These calculated values have been blurred a little, so none is exact

formula & case & method & remark & binding energy (Fermi level at the conduction band's bottom) [eV] \\
\hline
polar orthorhombic HfO2 & complex of interstitial O and interstitial O & approximate HSE06 & O_i–O_i(-4) may not be converged & 0.46 \\